Estimates from a network trained on simulations for real and hypothetical materials.

LaPt₂Mg [R3̄m] was studied in ML-r2SCAN, where its absorption cross section per unit volume of a small sphere in water from 400 to 700 nm equals 17.0 μm²/μm³.
Nb6NiAl2 [P-62m] was studied in ML-r2SCAN, where its absorption cross section per unit volume of a small sphere in water from 400 to 700 nm equals 11.4 μm²/μm³.
Within ML-r2SCAN, Ho₄NiCo₃ [Pm] is found to have an absorption cross section per unit volume of a small sphere in water from 400 to 700 nm of 14.8 μm²/μm³.
SmPd₂Ga [Pnma] was studied in ML-r2SCAN, where its absorption cross section per unit volume of a small sphere in water from 400 to 700 nm equals 16.9 μm²/μm³.
Within ML-r2SCAN, SrCaCuGa [Amm2] is found to have an absorption cross section per unit volume of a small sphere in water from 400 to 700 nm of 36.4 μm²/μm³.
Within ML-r2SCAN, Mg₆PdZn₅ [P2/m] is found to have an absorption cross section per unit volume of a small sphere in water from 400 to 700 nm of 8.62 μm²/μm³.
CoLi₂Al [I4/mmm] was studied in ML-r2SCAN, where its absorption cross section per unit volume of a small sphere in water from 400 to 700 nm equals 20.4 μm²/μm³.
Within ML-r2SCAN, La3Ir2Pd [P4/mmm] is found to have an absorption cross section per unit volume of a small sphere in water from 400 to 700 nm of 14.4 μm²/μm³.
Ba₂Ag₂Ga₃ [C2/m] was studied in ML-r2SCAN, where its absorption cross section per unit volume of a small sphere in water from 400 to 700 nm equals 20.1 μm²/μm³.
Within ML-r2SCAN, Au₂RhIn [P4/mmm] is found to have an absorption cross section per unit volume of a small sphere in water from 400 to 700 nm of 14.8 μm²/μm³.
Sr₂PdRhAl₄ [Amm2] was studied in ML-r2SCAN, where its absorption cross section per unit volume of a small sphere in water from 400 to 700 nm equals 28.9 μm²/μm³.
Ba₂AgAu₂ [Cmcm] was studied in ML-r2SCAN, where its absorption cross section per unit volume of a small sphere in water from 400 to 700 nm equals 35.0 μm²/μm³.
Within ML-r2SCAN, Er₂Ta₃Mn₄Nb₆Cu₃ [Cm] is found to have an absorption cross section per unit volume of a small sphere in water from 400 to 700 nm of 12.4 μm²/μm³.
Ca₉Zn₄Ga₁₂Pd₂ [C2/m] was studied in ML-r2SCAN, where its absorption cross section per unit volume of a small sphere in water from 400 to 700 nm equals 17.3 μm²/μm³.
Within ML-r2SCAN, Y₄Ag₂Sn₈Pd₃Ru₃ [P4̄m2] is found to have an absorption cross section per unit volume of a small sphere in water from 400 to 700 nm of 18.7 μm²/μm³.
Within ML-r2SCAN, Cr₂ZrGe [Cmcm] is found to have an absorption cross section per unit volume of a small sphere in water from 400 to 700 nm of 12.5 μm²/μm³.
Within ML-r2SCAN, Mg₆Ti₁₅Mo₂ [C2/m] is found to have an absorption cross section per unit volume of a small sphere in water from 400 to 700 nm of 13.8 μm²/μm³.
Nb₂RhHf₂ [C2/m] was studied in ML-r2SCAN, where its absorption cross section per unit volume of a small sphere in water from 400 to 700 nm equals 13.3 μm²/μm³.
Within ML-r2SCAN, Pd₂Y₅ [C2/c] is found to have an absorption cross section per unit volume of a small sphere in water from 400 to 700 nm of 23.8 μm²/μm³.
Within ML-r2SCAN, Ca₂IrSn₈ [P4/mmm] is found to have an absorption cross section per unit volume of a small sphere in water from 400 to 700 nm of 11.8 μm²/μm³.
Co₆BeSi₁₂ [Cm] was studied in ML-r2SCAN, where its absorption cross section per unit volume of a small sphere in water from 400 to 700 nm equals 11.1 μm²/μm³.
Within ML-r2SCAN, Zr₂Ir₃Ge [R3̄m] is found to have an absorption cross section per unit volume of a small sphere in water from 400 to 700 nm of 12.4 μm²/μm³.
Within ML-r2SCAN, Y₄Rh₂Zn₅ [P2/m] is found to have an absorption cross section per unit volume of a small sphere in water from 400 to 700 nm of 21.8 μm²/μm³.
Within ML-r2SCAN, Ni₃CuSi₂ [Pmc2₁] is found to have an absorption cross section per unit volume of a small sphere in water from 400 to 700 nm of 17.4 μm²/μm³.
Within ML-r2SCAN, ScSiSn₄ [Cmcm] is found to have an absorption cross section per unit volume of a small sphere in water from 400 to 700 nm of 9.7 μm²/μm³.
Within ML-r2SCAN, Ca2AlGe2 [P4/mbm] is found to have an absorption cross section per unit volume of a small sphere in water from 400 to 700 nm of 13.2 μm²/μm³.
Sr2Pd4InAl [P-3m1] was studied in ML-r2SCAN, where its absorption cross section per unit volume of a small sphere in water from 400 to 700 nm equals 34.8 μm²/μm³.
Ir₄Pd₂Ca₅ [P2/m] was studied in ML-r2SCAN, where its absorption cross section per unit volume of a small sphere in water from 400 to 700 nm equals 16.7 μm²/μm³.
Within ML-r2SCAN, ScMgNi [P6₃/mmc] is found to have an absorption cross section per unit volume of a small sphere in water from 400 to 700 nm of 18.0 μm²/μm³.
Al₃FeSnMo₄Pt₃ [P3̄] was studied in ML-r2SCAN, where its absorption cross section per unit volume of a small sphere in water from 400 to 700 nm equals 10.7 μm²/μm³.
MgRh₄Ge₆ [I4̄2m] was studied in ML-r2SCAN, where its absorption cross section per unit volume of a small sphere in water from 400 to 700 nm equals 9.5 μm²/μm³.
BaSr₆Mn₆Zn₈ [Immm] was studied in ML-r2SCAN, where its absorption cross section per unit volume of a small sphere in water from 400 to 700 nm equals 28.1 μm²/μm³.